ML-HSE06 predicts that Sn_{In} in InAl2Sb3 (space group Cc, monoclinic) (remark: further charges may be stable) has a transition level above valence band (+1/0) of 1.33 eV.